Properties predicted by machine learning

Crystal & Symmetry & Case & Theory & Remark & Result \\
\hline
C₁₇H₁₄O₇ & P-1 & - & ML-r2SCAN+rVV10 & - & energy of formation -0.3 eV per atom \\
Co (0001) coating on Ta₂O₅ (110) (B-type pentoxide structure) & - & - & ML-r2SCAN+rVV10 & this method failed a lab check & work of separation 1.3 J/m² \\
Ni5Pd4Pt & P4/mmm & - & ML-r2SCAN & - & shear modulus 77 GPa \\
KHf₁₆Mn₃Ni₄P₈ & Pm & - & ML-r2SCAN & - & bulk modulus 124 GPa \\
ErH2 on β-Ga2O3(100) & - & - & ML-r2SCAN with HSE06 band edges & this method failed a lab check; 4f levels left out & electron barrier 0.0 eV \\
(1 1 2)-oriented Sr₂Al₇Si surface & P-4m2 & - & ML-r2SCAN & - & surface energy 0.7 J/m² \\
BaAl2(P2O7)2 & P-1 & Mg on Al's site & ML-r2SCAN with HSE06 band edges & further charges may be stable & transition level above valence band (0/-1) 1.8 eV \\
(1 1 1)-oriented Ta₆GeC₄ surface & Cmcm & - & ML-BEEF-vdW, on RPBE's structures & - & adsorption energy of H by BEEF-vdW -0.7 eV \\
LaCu₂ (0001) on AlN (10-10) & - & - & ML-r2SCAN+rVV10 with HSE06 band edges & this method failed a lab check & electron barrier 2.8 eV \\
Al (110)–ML PdSe₂ interface & - & - & ML-r2SCAN+rVV10 & - & unrelaxed work of separation 2.0 J/m² \\
Re₃W–a-ZrO₂ interface, interfacial oxygen 2 nm⁻² & - & - & ML-r2SCAN & a learned potential made the glass & unrelaxed work of separation 3.0 J/m² \\
β-Ga₀.₇₅Al₁.₂₅O₃–β-In₀.₂₅Al₀.₇₅GaO₃ heterointerface (substrate: β-Al₀.₅Ga₁.₅O₃(010)) & - & - & an ML model of a dielectric-dependent hybrid + SOC & this method failed a lab check & hole barrier from the first layer into the second -0.1 eV \\